Estimates for ideal, clean interfaces

[ML-estimated r²SCAN+rVV10] IrSi(011) grown on ZrB2(11-20): work of separation W_sep = 4.69 J/m2
[ML-estimated r²SCAN+rVV10] Pd2Si(10-10) grown on IrGe(001): work of separation W_sep = 2.96 J/m2
[ML-estimated r²SCAN+rVV10] CuAu3(110) grown on cubic GaN(110) (remark: this method failed a lab check: work of separation): work of separation W_sep = 1.93 J/m2
[ML-estimated r²SCAN+rVV10] RuAl(110) on Nb-terminated NbB2(0001) (remark: this method has passed no lab check, and failed one on pairs that react): work of separation W_sep = 5.2 J/m2
[ML-estimated r²SCAN+rVV10] LaRh(010) grown on Ta2Se(001): work of separation W_sep = 0.96 J/m2
[ML-estimated r²SCAN+rVV10] RuSb2(110) grown on KPrS2(10-14): work of separation W_sep = 0.46 J/m2
[ML-estimated r²SCAN+rVV10] SrMg2Sb2(0001) grown on CuAlS2(101): work of separation W_sep = 0.65 J/m2
[ML-estimated r²SCAN+rVV10] Zn(0001) on Al2SiO5(001) (remark: this method failed a lab check: a work of adhesion's change between two substrates): work of separation W_sep = 0.55 J/m2
[ML-estimated r²SCAN+rVV10] WC(11-20) grown on Al4C3(0001) (remark: this method failed a lab check: work of separation): work of separation W_sep = 2.56 J/m2
[ML-estimated r²SCAN+rVV10] I4/mmm TiAl3(112) on P213 PdGa(110): work of separation W_sep = 2.92 J/m2
[ML-estimated r²SCAN+rVV10] PdCu3(100) grown on CaSe(100) (remark: this method failed a lab check: work of separation): work of separation W_sep = 1.21 J/m2
[ML-estimated r²SCAN+rVV10] LaSe(100) grown on MgTiO3(0001) (remark: this method failed a lab check: work of separation): work of separation W_sep = 1.5 J/m2
[ML-estimated r²SCAN+rVV10] Li(111) grown on LaOBr(001) (remark: this method failed a lab check: work of separation): work of separation W_sep = 0.35 J/m2
[ML-estimated r²SCAN+rVV10] BaI2(100) grown on Bi2SiO5(100): work of separation W_sep = 0.79 J/m2
[ML-estimated r²SCAN+rVV10] P63/mmc Hf(10-11) on I-42d CuBSe2(110) (remark: this method failed a lab check: work of separation): work of separation W_sep = 2.79 J/m2
[ML-estimated r²SCAN+rVV10] NiB(010) grown on TiAl(101): work of separation W_sep = 3.55 J/m2